Machine-learning estimates, not calculations

Within surrogate r2SCAN+rVV10, a rhombohedral Sr3P2O8(01-12)/cubic NaBr(110) stack is found to have a work of separation of 0.48 J/m². Within surrogate r2SCAN+rVV10, a Td-WTe2(001)/orthorhombic Ca3VN3(001) stack (remark: this method failed a lab check: work of separation) is found to have a work of separation of 0.87 J/m². a tetragonal PdHg(111)/rhombohedral Bi2Te3(0001) stack was studied in surrogate r2SCAN+rVV10 (remark: this method failed a lab check: work of separation), where its work of separation equals 0.94 J/m². P6/mmm ZrB2(10-11) on R-3m AgInO2(01-12) was studied in surrogate r2SCAN+rVV10 (remark: this method failed a lab check: work of separation), where its work of separation equals 2.47 J/m².